Read every value below as a machine-learned estimate of what the stated method would give, not as a calculation or measurement. Some random noise has been added.

Surrogate r2SCAN interfacial dopant segregation energy for an extra Cu atom between lattice sites at the plane of contact between Rh2Si (Co2Si type) and Si(110) (remark: an idealized interface): about -1.0 eV.
The predicted relaxed separation work (lower of the values for leaving the impurity on the film or on the substrate) for the TiN(001)/Ni2B(101) stack with Si at 0.39 monolayer coverage between the layers (remark: this method has passed no lab check, and failed one on pairs that react), using surrogate r2SCAN+rVV10, is 0.9 J/m2.
As for NiAl(110)/Mo5Si3(101) with 7.7 atoms of Mn per square nanometre between film and substrate (remark: not checked against measurements), the interfacial work of separation (both surfaces relaxed, impurity retained by the one that binds it more strongly) with surrogate r2SCAN comes out at 2.94 J/m2.
The E$_{b}$ (neutral pair from neutral constituents, energy cost of separating the pair) obtained with surrogate HSE06 for the Pd$_\text{Si}$–Cu$_\text{i}$ complex in Si-I is 1.46 eV.
Property: total cluster binding energy; system: the dopant-decorated vacancy Se3MgV in diamond cubic Si (remark: all defects neutral); surrogate HSE06 value: 9.4 eV.
The segregation energy (dopant energy at the best interface site minus that inside the semiconductor) that surrogate r2SCAN assigns to Ag at an interstitial site at the plane of contact between IrGe (MnP type) and Si(111) (remark: an idealized interface) is -2.55 eV.
The entry for W at an interstitial site in the interfacial region of a-Ho2Si2O7/Si(001) (remark: an idealized interface; a learned potential made the glass) records the surrogate r2SCAN solute segregation energy (energy with the dopant at its preferred interface site less that with it in the semiconductor) as -0.25 eV.
Property: segregation energy (final minus initial energy as the dopant leaves the semiconductor interior for the best interface site); system: an interstitial Al atom where ScGa3 (relaxed from COD 1523115) meets Si(110) (remark: an idealized interface); surrogate r2SCAN value: -2.3 eV.
Modelling vanadium on Ge's site next to W on Si's site in zinc-blende SiGe (F-43m, an ordered alloy) with surrogate HSE06, one finds that the binding energy (positive if they attract) (between neutral defects) is 2.2 eV.
The table lists the surrogate r2SCAN best-site segregation energy (interface minus semiconductor interior) for Cr on Si(111) with Al at an interstitial site at the interface (remark: an idealized interface) as -2.21 eV.
Within the surrogate HSE06 approximation, the pairing energy (energy released on pairing) for neutral pair from neutral constituents for Nb on Ge's site next to interstitial Hf in zinc-blende SiGe (F-43m, an ordered alloy) takes the value about 1.66 eV.
With exchange and correlation described by surrogate r2SCAN, the relaxed work of adhesion for a film of Ce(001) on TaSi2(10-11) with 1.00 ML of F at the interface (remark: not checked against measurements) is 2.00 J/m2.
